Estimated by a model fitted to DFT

Crystal	Symmetry	System	Theory	Remark	Result
h-BN	P63/mmc	C_N-Fe_B complex	surrogate HSE06	shallow levels aren't counted	position of the -1/-2 level above the VBM 4.98 eV
α-Al2O3	R-3c	Li on Al's site next to interstitial Cl	ML-predicted HSE06	-	defect-pair binding energy for Li_Al(+1) + Cl_i(+2) → Li_Al–Cl_i(+3) 1.37 eV
MgO	Fm-3m	vacancy-mediated Ge diffusion, rock-salt, on Mg's site, paired with a vacancy of Mg, charge 0	surrogate r2SCAN	-	kinetic barrier to long-range diffusion 2.63 eV
diamond-cubic Ge	-	Cu_Ge-F_i pair	ML-estimated HSE06	-	charge-neutral pair binding energy 1.13 eV